Approximate values: calculated results with some random noise added.

Based on approximate HSE06, the segregation energy from bulk GaAs for Al- or Ga-site Be at the Al0.5Ga0.5As-on-GaAs(001) interface (1.56×10¹⁴ atoms/cm²) is estimated at about 0.0 eV.
For reference, the approximate r2SCAN E(2−/−) - E_VBM for a Cu–Zn defect pair (Cu_Ga–Zn_Ga) in zinc-blende GaAs (F-43m) is about 0.1 eV.
[approximate HSE06+SOC] The VBO (In0.375Al0.625N − In0.25Al0.75N) for the In0.375Al0.625N/In0.25Al0.75N interface on a (0001) ZnO substrate (remark: this method failed a lab check: barrier for holes) is about 0.4 eV.
The barrier height Φ_Bn for a LaPd3 contact on AlN (0001) (remark: this method failed its lab check), according to approximate r2SCAN with HSE06 band edges, is about 2.72 eV.
Note that the approximate r2SCAN segregation energy from bulk In0.25Ga0.75N for Sn in place of Ga or In at the interface of In0.25Ga0.75N on GaN(0001) (0.95×10¹⁴ per cm²) is about -0.1 eV.
For Al- or Ga-site Sc at the AlAs-on-GaAs(001) interface (1.56×10¹⁴ atoms/cm²), we find the approximate HSE06 energy of partitioning from GaAs into AlAs to be -0.2 eV.
Approximate r2SCAN (1 0 0) in-plane migration barrier (upper bound) for vacancy-mediated Sc diffusion on the Hf sublattice in monoclinic HfO2 (net charge -5) (remark: The guest and the vacancy have formal charges of one sign, so they may repel, and be kept together only by the definition): 3.1 eV.
